Estimates, from a fitted model

For each compound: ML-estimated high-frequency permittivity; ML-estimated bulk modulus [GPa]
KYbHg5Br2O6 | 4.59, 52
lanthanum cadmium telluride (La2CdTe4) | 8.3, 42
scandium bromide (ScBr3) | 3.78, 15
Nd2MnNiO6 | 5.5, 170
indium iron platinum sulfide (In2Fe0.85Pt0.15S4) | 7.3, 57
tantalum potassium calcium oxide (Ta2K2CaO7) | 3.77, 110
Lu2Te2O | 8.1, 60
Au2N3Cl15 | 3.95, 9